Estimates, from a fitted model

For each compound: ML-estimated Debye temperature Θ_D [K]; ML-estimated mean atomic volume [Å³]; ML-estimated ΔH_f [eV/at.]; ML-estimated highest phonon frequency [cm^-1]; ML-estimated melting point [K]
Ni₃FeGe₈ | 350 14.8 -0.15 272 1012
Ce₀.₃₄Gd₀.₆₆ | 151 34 -0.08 137 1257
PdFe₂ | 347 13.3 -0.07 264 1533
Zr₂Pd₀.₄Fe₀.₆ (No. 140) | 229 19.4 -0.32 213 1330
LaAu₀.₃₃Si₁.₆₇ | 332 22 -0.8 387 1772
YNdSSeO (No. 129) | 290 21 -3.0 456 1903
AgCo₂B₂ (No. 65) | 477 9.9 -0.13 733 1402
Ba₀.₄Sr₀.₆ | 128 58 -0.05 104 968
HgSm | 170 26 -0.60 93.6 1466
Al₀.₉₇Ru₀.₀₃Ni₂Sc | 419 13.8 -0.58 320 1637
Ni₂LaO₂C | 384 12.8 -1.5 1004 1620
NaAl₀.₉₈Ga₀.₀₂Ge | 277 22 -0.28 334 999
YCdSeO | 256 19.5 -2.2 462 1651
InK₃Cs₃As₃ | 146 37 -0.58 218 925
Co₂Y₈BaGe₈ | 323 22 -0.9 255 1842
Mg4P6Pd7 | 273 15.2 -0.66 406 1302
Nb₅As₄Zn₄ | 349 16.4 -0.51 306 1642
La₅AsRuI₅ | 145 36 -1.5 221 1340
Tb₂LaSi₂Ge | 322 24 -0.9 319 1864
Re7Bi3As3 | 209 18.6 0.10 272 1562
Pt₄Hf₃ | 221 17.6 -1.1 197 2179
BFe₂Ag₃ | 266 13.8 0.15 517 1195
IrF1.7S0.3 | 226 13.3 -1.2 593 1136
Ba₀.₀₄Ca₀.₉₆Ge₄.₂ | 301 21 -0.26 238 879